Approximate values: calculated results with some random noise added.

The approximate r2SCAN data give the shift of the band offsets (GaAs less Ge) for C in place of Ge at the interface of GaAs on Ge(001) (1.55×10¹⁴ per cm²) as 0.08 eV.
Density functional theory with approximate r2SCAN puts the shift of the band offsets (GaAs less Ge) for GaAs on Ge(001) with C incorporated on Ge sites at the interface (at a coverage of 0.78 × 10¹⁴ atoms cm⁻²) at about 0.02 eV.
For the shift of the band offsets (GaAs less Ge) for GaAs on Ge(001) with S incorporated on Ge sites at the interface (at a coverage of 0.78 × 10¹⁴ atoms cm⁻²), the approximate r2SCAN value is 0.19 eV.
With the approximate HSE06 functional, the shift of the band offsets (Si0.5Ge0.5 less Ge) for tin replacing germanium or silicon at the interface of Si0.5Ge0.5 grown on (001)-oriented germanium (at a coverage of 1.55 × 10¹⁴ atoms cm⁻²) (remark: the alloy is an ordered stand-in) works out to -0.01 eV.
If you need the shift of the band offsets (InAs less GaSb) for scandium substituted for gallium at the interface of InAs grown on GaSb(001) (at a coverage of 1.33 × 10¹⁴ atoms cm⁻²), approximate HSE06 gives about -0.02 eV.
For substitutional Sb on the As or P site at the In0.5Ga0.5As/InP(001) heterointerface (at a coverage of 1.43 × 10¹⁴ atoms cm⁻²), the approximate r2SCAN shift of the band offsets (In0.5Ga0.5As less InP) is 0.03 eV.
Turning to an interfacial C_Ge or C_Si defect in the Ge/Si(001) heterostructure (at a coverage of 1.69 × 10¹⁴ atoms cm⁻²), the approximate r2SCAN shift of the band offsets (Ge less Si) amounts to about 0.0 eV.
Evaluating the shift of the band offsets (AlAs less GaAs) for phosphorus substituted for arsenic at the interface of AlAs grown on GaAs(001) (at a coverage of 1.56 × 10¹⁴ atoms cm⁻²) with approximate r2SCAN gives about 0.01 eV.
Next is substitutional Sb on the As or P site at the In0.5Ga0.5As/InP(001) heterointerface (at a coverage of 0.72 × 10¹⁴ atoms cm⁻²), where approximate r2SCAN puts the shift of the band offsets (In0.5Ga0.5As less InP) at -0.02 eV.
For substitutional Fe on the Al or Ga site at the AlAs/GaAs(001) heterointerface (at a coverage of 1.56 × 10¹⁴ atoms cm⁻²), the shift of the band offsets (AlAs less GaAs) expected from approximate HSE06 is about 0.04 eV.
For Sn in place of Ge or Si at the interface of Si0.5Ge0.5 on Si(001) (1.69×10¹⁴ per cm²) (remark: the alloy is an ordered stand-in), the shift of the band offsets (Si0.5Ge0.5 less Si) expected from approximate HSE06 is 0.0 eV.
Applied to an interfacial Pb_Ge or Pb_Si defect in the Ge/Si(110) heterostructure (at a coverage of 1.59 × 10¹⁴ atoms cm⁻²), approximate HSE06 gives the shift of the band offsets (Ge less Si) as -0.03 eV.
